orthorhombic Zn5Cr4B (Imm2, orthorhombic), (100) facet
functional: ML-r²SCAN
work function: 4.3 eV

Er8Mn3W5O28 (C2)
functional: ML-r2SCAN+U
modulus of elasticity in shear: 72 GPa

amorphous As95La5 oxide
functional: an ML model of a learned potential
ρ: 3.7 g/cc

InAs1−xSbx (x = 0.125)–Al0.875Ga0.125As0.25Sb0.75 heterointerface, coherently strained to (001)-oriented InP
functional: ML-HSE06 + SOC
remark: this method failed a lab check
valence-band edge of InAs0.875Sb0.125 above that of Al0.875Ga0.125As0.25Sb0.75: 0.0 eV